ML-r2SCAN with HSE06's shift predicts that amorphous In22Se52S26 (remark: a learned potential made the glass; this method failed a lab check) has a predicted Tauc band gap of 1.41 eV.
ML-HSE06 predicts that a (201̄)-oriented RaSc₂(MnO₄)₂(OH)₂ surface (C2/m, no. 12) (from the bulk band edges) has a valence band maximum below the vacuum level of 6.92 eV.
ML-r²SCAN predicts that V₃Sb deposited on GaN(101̄0) has a specific interface energy γ_i of 1.45 J/m2.
ML-r2SCAN+rVV10 predicts that Al₂O₃-SrO glass (molar ratio 68.1:31.9) (remark: a learned potential made the glass) has a mass density ρ_m of 3.35 g/cm³.
ML-r2SCAN+U predicts that Ge₁₂Pb₆C₄O₃₁F₁₈ (P2₁/m, no. 11) has a B_0 of 70 GPa.
ML-r²SCAN predicts that Zn₂P₂S₆ (R3̄, no. 148) has a high-frequency dielectric constant ε_∞ (r2SCAN) of 6.18.
ML-r²SCAN predicts that AuIn₂ deposited on BP(110) has a specific interface energy γ_i of 1.79 J/m2.
ML-r2SCAN+rVV10 predicts that a dilute Y dopant in Na (R3̄m, no. 166) has a heat of solution ΔH_sol from the pure element of 0.94 eV.
an ML model of a dielectric-dependent hybrid+SOC gives the PbHfO₃–NaSbO₃ heterointerface, pseudomorphic on SrTiO₃(001) (remark: this method failed a lab check) an E_c(second layer) - E_c(first layer) of -1.49 eV.
ML-r2SCAN+D3 gives Ge₄₅Se₃₁Te₁₃Al₁₁ glass (remark: a learned potential made the glass) an E_form of -0.19 eV/atom.
ML-r2SCAN+rVV10 predicts that amorphous In44W36Si13Ge7 oxide (remark: a learned potential made the glass) has an elastic modulus (E) of 63 GPa.
ML-r²SCAN gives BaCu₂SnTe₄ (P3₁21, no. 152) a hole effective mass m_h* of 0.63 m0.